Estimates, from a fitted model

For each compound: ML-estimated polycrystalline bulk modulus [GPa]; ML-estimated ΔH_f [eV/atom]; ML-estimated Debye temperature θ_D [kelvin]
Al₀.₆₁Fe₀.₃₉O₂H = 135 -2.13 712
Ba₃Ti₀.₃Zr₀.₇Nb₂O₉ = 151 -3.27 473
AlCu₃ = 131 -0.18 334
CuBSO = 96 -1.18 408
Al₂SiSe [P6₃/mmc] = 66 -0.44 376
GdPtSi₄ = 131 -0.67 387
ReMoCoFe = 263 -0.01 397